Surrogate-model predictions

According to ML-estimated HSE06 hybrid DFT, a S-on-O substitution complexed with a Nb-on-In substitution (S_O–Nb_In) in bixbyite In2O3 (space group Ia-3) has an Eb (isolated defects minus complex) for n-type limit, EF = Ec of -0.07 eV.